Estimates for ideal, clean interfaces

Task: estimate the ML-r2SCAN+rVV10 result for ScB2(0001) on top of VB(111).
Answer: work of separation 5.93 J/m²

Task: estimate the ML-r2SCAN+rVV10 result for YCuS2(001) on top of TlInSe2(100).
Answer: work of separation 0.26 J/m²

Q: What does ML-r2SCAN+rVV10 give for Immm K2PtS2(011) on P212121 BaGeO3(001)?
A: The work of separation is 0.69 J/m².

Q: What does ML-r2SCAN+rVV10 give for YB6(111) on top of CaPdF6(01-12) (remark: this method failed a lab check: work of separation)?
A: The work of separation is 3.11 J/m².

Task: estimate the ML-r2SCAN+rVV10 result for Tl(0001) on MoO2(100) (tugarinovite structure) (remark: this method has passed no lab check, and failed one on pairs that react).
Answer: work of separation 0.74 J/m²

Task: estimate the ML-r2SCAN+rVV10 result for Li(110) on B-ended ScB2(0001) (aluminium diboride structure) (remark: this method has passed no lab check, and failed one on pairs that react).
Answer: work of separation 4.22 J/m²

Q: What does ML-r2SCAN+rVV10 give for Ti(10-11) on top of CaAl4O7(100) (remark: this method failed a lab check: work of separation)?
A: The work of separation is 1.81 J/m².

Task: estimate the ML-r2SCAN+rVV10 result for Fm-3m PtIn2(111) on Imm2 Cu2SnTe3(101).
Answer: work of separation 1.29 J/m²